Estimates for ideal, clean interfaces

## Cmcm FeAl6(111) on P4/mmm NbIr(101)
ML-estimated r²SCAN+rVV10 results
work of separation: 3.89 J/m²

## hexagonal WB₂ (0001)/trigonal HfTe₂ (0001) junction
ML-estimated r²SCAN+rVV10 results
work of separation: 1.44 J/m²

## hexagonal Tm (0001)/rhombohedral RbHoS₂ (0001) junction
ML-estimated r²SCAN+rVV10 results
remark: this method failed a lab check: work of separation
work of separation: 0.3 J/m²

## monoclinic TaAs₂ (201̄)/orthorhombic YGe (111) junction
ML-estimated r²SCAN+rVV10 results
work of separation: 2.17 J/m²

## tetragonal PdHg (101)/orthorhombic CdP₂ (010) junction
ML-estimated r²SCAN+rVV10 results
remark: this method failed a lab check: work of separation
work of separation: 0.91 J/m²

## R-3m Ba3Nb2O8(01-12) on F-43m CdS(110)
ML-estimated r²SCAN+rVV10 results
work of separation: 0.94 J/m²

## B35 CoSn (202̄1)/Chevrel-phase Mo₃Te₄ (101̄1) junction
ML-estimated r²SCAN+rVV10 results
work of separation: 1.15 J/m²

## hexagonal Re (101̄0)/tetragonal Ta₂Si (101) junction
ML-estimated r²SCAN+rVV10 results
work of separation: 5.13 J/m²

## tetragonal Sr₂Nb₅O₉ (001)/cubic CaS (100) junction
ML-estimated r²SCAN+rVV10 results
remark: this method failed a lab check: work of separation
work of separation: 1.62 J/m²

## cubic Nb₃Ge (111)/monoclinic V₂O₅ (001) junction
ML-estimated r²SCAN+rVV10 results
remark: this method failed a lab check: work of separation
work of separation: 3.89 J/m²

## NiAs-type RhTe (101̄1)/tetragonal HfSiS (001) junction
ML-estimated r²SCAN+rVV10 results
work of separation: 0.85 J/m²

## D8m W₅Si₃ (110)/orthorhombic AlTaO₄ (010) junction
ML-estimated r²SCAN+rVV10 results
remark: this method failed a lab check: work of separation
work of separation: 1.9 J/m²

## Imma SiB3(100) on F-43m CdSe(100)
ML-estimated r²SCAN+rVV10 results
work of separation: 2.15 J/m²

## In(101) on TiAl-ended Ti3AlC(111) (antiperovskite structure)
ML-estimated r²SCAN+rVV10 results
remark: this method has passed no lab check, and failed one on pairs that react
work of separation: 2.5 J/m²

## P63/mmc Re(0001) on P3121 IrGe4(10-10)
ML-estimated r²SCAN+rVV10 results
work of separation: 3.44 J/m²

## orthorhombic Pd₇Se₄ (110)/wurtz-stannite Cu₂MgSiSe₄ (110) junction
ML-estimated r²SCAN+rVV10 results
remark: this method failed a lab check: work of separation
work of separation: 0.97 J/m²

## wurtzite CuI (101̄0)/hexagonal WS₂ (0001) junction
ML-estimated r²SCAN+rVV10 results
work of separation: 0.21 J/m²

## orthorhombic ScSi (010)/orthorhombic TiSi (110) junction
ML-estimated r²SCAN+rVV10 results
work of separation: 2.11 J/m²

## Pm-3m CuAu3(100) on Fm-3m ScSb(100)
ML-estimated r²SCAN+rVV10 results
work of separation: 2.13 J/m²

## V (110)/Si-ended W₅Si₃ (110)
ML-estimated r²SCAN+rVV10 results
remark: this method has passed no lab check, and failed one on pairs that react
work of separation: 4.77 J/m²

## I4/mmm MoSi2(001) on P63/mmc Mg(10-11)
ML-estimated r²SCAN+rVV10 results
work of separation: 2.04 J/m²

## FeSi-type PdGa (110)/cubic SrTe (100) junction
ML-estimated r²SCAN+rVV10 results
remark: this method failed a lab check: work of separation
work of separation: 1.03 J/m²

## CrB-type TaB (001)/tetragonal TaRu (110) junction
ML-estimated r²SCAN+rVV10 results
work of separation: 5.75 J/m²

## tetragonal V₈N (100)/hexagonal TaB₂ (101̄1) junction
ML-estimated r²SCAN+rVV10 results
work of separation: 5.71 J/m²

## tetragonal Ta₂Ni (211)/trigonal Sb₂Te (0001) junction
ML-estimated r²SCAN+rVV10 results
work of separation: 2.31 J/m²

## Cd (0001)/TiSi (001)
ML-estimated r²SCAN+rVV10 results
remark: this method has passed no lab check, and failed one on pairs that react
work of separation: 1.58 J/m²

## P63/mcm Zr5Al3C(0001) on P-3m1 La2O2Se(0001)
ML-estimated r²SCAN+rVV10 results
remark: this method failed a lab check: work of separation
work of separation: 1.58 J/m²

## cubic TaC (100)/cubic antiperovskite Ca₃PN (100) junction
ML-estimated r²SCAN+rVV10 results
remark: this method failed a lab check: work of separation
work of separation: 1.41 J/m²

## P-6m2 WC(10-10) on R-3m AgScO2(01-12)
ML-estimated r²SCAN+rVV10 results
remark: this method failed a lab check: work of separation
work of separation: 1.29 J/m²

## Pnma Ru2Si(001) on Fm-3m NdSe(100)
ML-estimated r²SCAN+rVV10 results
work of separation: 2.34 J/m²

## hexagonal LaCu₂ (101̄0)/hexagonal MoTe₂ (0001) junction
ML-estimated r²SCAN+rVV10 results
remark: this method failed a lab check: work of separation
work of separation: 1.03 J/m²

## Cmcm HfSi2(001) on Im-3m Nb(110)
ML-estimated r²SCAN+rVV10 results
work of separation: 3.82 J/m²